Al<sub>x</sub>Ga<sub>1−x</sub>As (x = 0.0625)/In<sub>x</sub>Ga<sub>1−x</sub>As (x = 0.0625) heterojunction, coherently strained to (001)-oriented InP | ML-HSE06+SOC (remark: this method failed a lab check) | conduction band discontinuity ΔE<sub>c</sub> (positive if higher in In<sub>0.0625</sub>Ga<sub>0.9375</sub>As): -0.10 eV
Hg<sub>0.5</sub>Zn<sub>0.125</sub>Mg<sub>0.375</sub>S<sub>0.375</sub>Se<sub>0.5</sub>Te<sub>0.125</sub>/In<sub>x</sub>Al<sub>1−x</sub>As (x = 0.25) heterojunction, coherently strained to (001)-oriented GaSb | ML-HSE06+SOC (remark: this method failed a lab check) | conduction band discontinuity ΔE<sub>c</sub> (positive if higher in In<sub>0.25</sub>Al<sub>0.75</sub>As): 0.82 eV
In<sub>x</sub>Ga<sub>1−x</sub>As (x = 0.6875)/Al<sub>x</sub>Ga<sub>1−x</sub>Sb (x = 0.875) heterojunction, coherently strained to (001)-oriented GaSb | ML-HSE06+SOC (remark: this method failed a lab check) | conduction band discontinuity ΔE<sub>c</sub> (positive if higher in Al<sub>0.875</sub>Ga<sub>0.125</sub>Sb): 1.38 eV
Al<sub>x</sub>Ga<sub>1−x</sub>P (x = 0.875)/Al<sub>x</sub>Ga<sub>1−x</sub>As (x = 0.9375) heterojunction, coherently strained to (110)-oriented GaAs | ML-HSE06+SOC (remark: this method failed a lab check) | conduction band discontinuity ΔE<sub>c</sub> (positive if higher in Al<sub>0.9375</sub>Ga<sub>0.0625</sub>As): 0.27 eV